# Neural-network predictions for possibly hypothetical materials

compound  space group  system  functional  remark  result
orthorhombic Al₂CrCsTe₄  Ama2  neutral Al vacancy, Al-rich growth conditions  ML-r²SCAN  -  defect formation energy 1.7 eV
rhombohedral Rb₃Te₈ThY₃  R3̄m  Te vacancy  ML-HSE  further charges may be stable  (0/+1) defect level above the top of the valence band 1.8 eV
Pd8ZnAl2  C2/m  (110) surface  ML-r²SCAN+rVV10  -  vacuum work function 4.7 eV
BaAl2Se4  Fddd  Mg on Al's site  ML-r²SCAN+rVV10 with HSE06 band edges  further charges may be stable  (-1/0) defect level above the top of the valence band 0.8 eV
Ca2V2O7  P-1  Ca migration by the vacancy mechanism, charge: 2, path: the easiest  ML-r²SCAN on a learned potential's paths  -  diffusion barrier 1.3 eV
(0001) trigonal LaO₆RuSc surface  P312  -  ML-RPBE  -  DFT (RPBE) adsorption energy for O* 2.8 eV
trigonal germanium diiodide  P3̄m1  -  ML-r²SCAN+rVV10  -  shear modulus G 11 GPa
tetragonal AgCuGeHgTe₄  I4̄  interstitial H  an ML model of the study of a defect (r²SCAN, against HSE06's band edges)  further charges may be stable  E_form (mid-gap Fermi level, growth conditions favoring the defect) 1.5 eV